Learned estimates of DFT results (not first-principles results)

We ran ML-DFT-r2SCAN on Ca7PtGe16O40 (space group Pm) and found that its electron effective mass is 0.43 mₑ.
We ran ML-DFT-r2SCAN on SrHo2PtO5 (space group P4/mbm) and found that its electron effective mass is 1.06 mₑ.